According to ML-r2SCAN+rVV10 with HSE06 band edges, single-layer BiOI in contact with Rh(110) (remark: this method failed a lab check) has an electron barrier of -0.4 eV.
At the ML-r²SCAN level, Ni$_2$In$_3$ in contact with InGaP$_2$(001) shows an interface energy of 0.8 J/m².
According to ML-r2SCAN+rVV10 with HSE06 band edges, Fm-3m Ar(100) on P-421m BaSe3(001) has a valence offset (film less substrate) of -4.7 eV.
At the ML-r2SCAN+rVV10 level, MgSb$_2$S$_4$ (P$\bar{3}$m1) shows a shear modulus of 19 GPa.